Estimated by a model fitted to DFT

surrogate HSE06 predicts that a defect pair of an In-for-Y substitution and a H interstitial in cubic yttria has a binding energy (positive if they attract) (In_Y(-1) + H_i(-1) → In_Y–H_i(-2)) of -0.13 eV.

estimated HSE06 gives Ag on Zn's site next to Br on S's site in zinc-blende ZnS in F-43m (remark: shallow levels aren't counted) a transition level above valence band (+1/0) of 0.18 eV.

surrogate HSE06 predicts that a defect pair of a Hf-for-Si substitution and an O-on-Si antisite defect in disilicon dinitride oxide in Cmc2$_{1}$ (remark: shallow levels aren't counted) has a transition level below conduction band (+2/+1) of 6.11 eV.

ML-HSE06 predicts that a defect pair of a C-for-O substitution and an Y-for-La substitution in hexagonal lanthana (remark: shallow levels aren't counted) has a transition level above valence band (+4/+2) of 2.91 eV.

ML-predicted HSE06 gives a defect pair of a C-for-O substitution and an Y-for-Si substitution in zirconium orthosilicate in I4$_{1}$/amd a binding energy (positive if they attract) (C_O(0) + Y_Si(-1) → C_O–Y_Si(-1)) of 0.51 eV.

surrogate HSE06 predicts that P on C's site next to Se on Si's site in 4H-SiC in P63mc has a binding energy (positive if they attract) (P_C(+1) + Se_Si(+1) → P_C–Se_Si(+2)) of -0.16 eV.

ML-estimated HSE06 predicts that Cu on Mo's site next to N on S's site in 2H-MoS2 in P63/mmc has a binding energy (positive if they attract) (between neutral defects) of 0.34 eV.

ML-estimated HSE06 predicts that Zr on Ga's site next to interstitial Be in wurtzite GaN in P63mc has a binding energy (positive if they attract) (Zr_Ga(+1) + Be_i(+2) → Zr_Ga–Be_i(+3)) of -0.85 eV.